Surrogate-model predictions

film of AcH2 (111) [Fm-3m] on GaAs (111)A [F-43m] by estimated r2SCAN+rVV10 (remark: this method failed a lab check: work of separation) -> separation work 1.51 J m⁻²